Compound; Symmetry; Case; Method; Surface energy [J/m^2]
Cr5Rh6Ge; Immm, #71; (011) slab; ML-r²SCAN; 2.27
KPb2Br5; I4/mcm, #140; (100) slab; ML-r2SCAN+rVV10; 0.27
Li3Ca4SbS8; P-4, #81; (001) slab; ML-r²SCAN; 0.48
UV2O7(SeO3); P-1, #2; (110) slab; ML-r²SCAN; 0.26
CoP2; P21/c, #14; (010) slab; ML-r²SCAN; 1.62
Zr3Si; P42/n, #86; (130) slab; ML-r2SCAN+rVV10; 2.16
LaCoB4; Pbam, #55; (010) slab; ML-r²SCAN; 2.03
Hf2ZrRh3; P-3m1, #164; (0001) slab; ML-r²SCAN; 1.76